# A fitted model's guesses for materials that may not exist

Formula & Theory & Remark & n-type Schottky barrier [eV] \\
\hline
Ga₂AsP(001)/Eu interface & ML-r2SCAN with HSE06 band edges & this method failed a lab check & 0.73 \\